Machine-learning estimates, not calculations

crystal; symmetry; system; functional; remark; result
4H-SiC; -; As interstitial [+3]; ML-r2SCAN; -; long-range migration barrier 2.64 eV
alpha-quartz SiO2; P3221; first-neighbour pair formed by one Ca atom in place of a host Si atom and a vacancy on the Si sublattice; ML-predicted HSE06; shallow levels aren't counted; location of ε(-4/-6) above the valence band edge 6.42 eV
Si; -; Al interstitial in charge state +3, diamond-cubic; estimated r2SCAN; -; hopping barrier for long-range diffusion 1.14 eV
monoclinic HfO2; -; nearest-neighbor pair of a Mn_i interstitial and an extra, interstitial Cu atom; estimated HSE06; -; complex binding energy for total charge +3 -0.03 eV
wurtzite AlN; -; Zn_Al substitution beside Ba replacing an Al atom; ML-HSE06; -; energy lowering upon pairing, Ba_Al(0) + Zn_Al(-1) → Ba_Al–Zn_Al(-1) 0.46 eV
wurtzite ZnO; P63mc; C interstitial paired with interstitial H; surrogate HSE06; -; binding energy for all-neutral constituents 0.91 eV
Hf0.5Zr0.5O2 in hafnia's polar orthorhombic form, with Hf and Zr in alternate (001) planes; -; tellurium replacing an oxygen atom next to titanium on the hafnium site; estimated HSE06; -; binding energy in the neutral charge state 0.98 eV
anatase TiO2; I41/amd; Mo substituting for Ti next to a W_Ti substitution; ML-estimated HSE06; -; association energy for Mo_Ti(0) + W_Ti(0) → Mo_Ti–W_Ti(0) 0.01 eV
rutile GeO2; -; Sb_Ge-Li_i pair; estimated HSE06; -; fixed-charge binding energy for Sb_Ge(+1) + Li_i(+1) + 2 e⁻ → Sb_Ge–Li_i(0) -0.19 eV
α-GaN; -; 1NN complex of substitutional Mo on the Ga site with the O_i defect; ML-predicted HSE06; -; energy lowering upon pairing, Mo_Ga(+1) + O_i(0) → Mo_Ga–O_i(+1) 1.04 eV
bixbyite Y2O3; -; F at an O site beside C on the O site; ML-estimated HSE06; -; binding energy (positive if they attract) (C_O(+4) + F_O(+1) → C_O–F_O(+5)) -0.88 eV
2H-MoS2; -; nearest-neighbour pair of W on the Mo sublattice and Li on the Mo sublattice; estimated HSE06; -; binding energy (attraction positive) for Li_Mo(0) + W_Mo(0) → Li_Mo–W_Mo(0) 0.05 eV
tetragonal SnO; -; Re_Sn-V_Sn complex; ML-predicted HSE06; -; charge-neutral pair binding energy 2.34 eV
In0.5Ga0.5As, with In and Ga in alternate (001) planes (the real alloy is mostly random); -; single F atom replacing As in the first coordination shell of the As monovacancy; ML-estimated HSE06; shallow levels aren't counted; ε(+2/+1) − E_V 0.2 eV
hafnon (HfSiO4); -; B on Si's site next to In on Hf's site; ML-HSE06; -; binding energy of the neutral pair 1.21 eV
ZrO2; P42/nmc; 0 state of C_O with a neighbouring V_O, tetragonal; estimated HSE06; -; hopping barrier for long-range diffusion 1.47 eV
SiGe, ordered as zinc blende (the real alloy is random); -; As_Si-Nb_Ge complex; ML-predicted HSE06; -; binding energy (positive if they attract) (between neutral defects) 0.95 eV
β-Ga2O3; -; F on the O site paired with Mo in place of one Ga atom; estimated HSE06; shallow levels aren't counted; transition level above valence band (+3/+2) 1.62 eV
diamond; -; As_C-Pd_C pair; ML-estimated HSE06; -; defect-pair binding energy for As_C(+1) + Pd_C(+1) → As_C–Pd_C(+2) -1.07 eV
A-La2O3; -; nearest-neighbor pair of Mg at a La site and Be in place of one La atom; ML-estimated HSE06; -; neutral binding energy 0.77 eV
theta-Al2O3; C2/m; one Mo atom in place of a host Al atom with substitutional Cd on the Al site as its nearest neighbour; estimated HSE06; -; binding energy (positive if they attract) (Fermi level at the valence band's top) 0.16 eV
zinc-blende AlAs; -; Cr_i-H_i complex; ML-predicted HSE06; shallow levels aren't counted; transition level above valence band (+1/0) 0.89 eV
MgO; Fm-3m; one Zr atom in place of a host Mg atom in the first coordination shell of Ti at a site normally held by Mg; estimated HSE06; -; reaction energy gain for Ti_Mg(+2) + Zr_Mg(+2) → Ti_Mg–Zr_Mg(+4) -1.67 eV
h-BN; P63/mmc; Lu on the B sublattice immediately neighbouring the In-on-B substitution; estimated HSE06; -; binding energy of the +2 complex 0.91 eV